{"formula": "non-crystalline Bi₀.₄₇Ta₀.₁Se₀.₂₃S₀.₂", "xc": "ML-r2SCAN+rVV10", "remark": "a learned potential made the glass", "density [g/cm³]": 7.20}
{"formula": "hexagonal VNaTe₃", "sg": "P6₃/mmc, hexagonal", "xc": "ML-r²SCAN", "plasma frequency [eV]": 2.37}
{"formula": "orthorhombic Bi₃SnSb₃As₉ (010) surface", "sg": "Cmcm, orthorhombic", "xc": "ML-RPBE", "adsorption energy of OOH by RPBE [eV]": 3.87}
{"formula": "orthorhombic Fe₁₅BeHf₃Si₅", "sg": "Fmmm, orthorhombic", "xc": "ML-r²SCAN", "plasma frequency [eV]": 2.45}
{"formula": "two-layer MoNF₃", "xc": "ML-r2SCAN+rVV10", "remark": "this method failed a lab check", "work of separation [J/m²]": 0.226}
{"formula": "monoclinic ZrCsKS₃", "sg": "P2₁/m, monoclinic", "xc": "ML-HSE06", "estimated band gap [eV]": 2.70}
{"formula": "a-Si₀.₆Sr₀.₄O₁.₇₁Ca₀.₁₉/4H-SiC stack", "xc": "ML-r2SCAN with hybrid band edges", "remark": "a learned potential made the glass; this method failed a lab check", "electron barrier [eV]": 1.48}
{"formula": "Ca2BiAsO6", "sg": "Cmc21", "case": "N on O's site, in the growth that favours it most", "xc": "ML-r2SCAN with HSE06 band edges", "remark": "further charges may be stable", "formation energy with Fermi level in mid gap [eV]": 2.63}